Rough figures, taken from calculations and perturbed at random

baddeleyite-type HfO2, lanthanum–niobium complex (La_Hf–Nb_Hf)
functional: approximate DFT-HSE06
(+/0) donor level above the valence band: 0.7 eV